Machine-learned estimates follow: all values approximate what the named method would give, and none is a calculation or measurement. Some random noise has been added.

System: the platinum(111)-on-ceria(111) (fluorite structure) interface carrying 2.2 Cl atoms per square nanometre (remark: this method failed a lab check: a work of adhesion's change between two substrates); functional: ML-predicted r2SCAN+rVV10; relaxed work of separation: 0.4 J/m^2.
Based on ML-predicted r²SCAN, the relaxed separation work (lower of the values for leaving the impurity on the film or on the substrate) for a film of tin(100) on zirconium nitride (001) (rock salt structure) with 0.92 ML of S at the interface (remark: not checked against measurements) is estimated at about 0.3 J/m^2.
The value we adopt for the ML-predicted r²SCAN relaxed separation work (lower of the values for leaving the impurity on the film or on the substrate) of Mo-terminated dimolybdenum boride (001) (CuAl2 structure) coated with titanium nitride (001), with Al at 3.3 atoms per nm² at the boundary (remark: not checked against measurements) is about 1.19 J/m^2.
The value we adopt for the ML-predicted r2SCAN+rVV10 separation energy per unit area (after relaxation, impurity kept on the side that minimizes the energy) of a layer of aluminum(111) on a substrate of hafnium disilicide (111) (C49 structure) with N impurities at 1.1e15 cm⁻² sandwiched between them (remark: this method has passed no lab check, and failed one on pairs that react) is 2.0 J/m^2.
Evaluating the work of separation after relaxation for the beryllium(0001)/Ti-terminated titanium diboride (0001) (aluminium diboride structure) stack with N at a dose of 6.3e14 cm^-2 between the layers (remark: not checked against measurements) with ML-predicted r²SCAN gives about 3.4 J/m^2.
The film-substrate work of separation (including relaxation, with the impurity remaining on the surface where it is more stable) for an overlayer of cadmium(0001) on silicon carbide (110) (zinc blende structure) with O at a dose of 1.1e15 cm^-2 at the buried interface (remark: not checked against measurements), according to ML-predicted r²SCAN, is 1.3 J/m^2.
What does ML-predicted r²SCAN give for the relaxed adhesion energy (work per area to split the interface, minimized over which surface keeps the impurity) of the palladium(111)/PtCoO₂(01-12) (delafossite structure) stack with a sheet density of 8.7e14 S atoms per cm² between the layers (remark: not checked against measurements)? 0.9 J/m^2.
For nickel monoaluminide (110) on Ti-terminated titanium diboride (0001) (aluminium diboride structure) with Cl at 0.75 monolayer coverage where the two meet (remark: not checked against measurements), the work of adhesion (energy per area to part the interface into relaxed surfaces, leaving the impurity where the energy is lower) at the ML-predicted r²SCAN level of theory is 0.4 J/m^2.
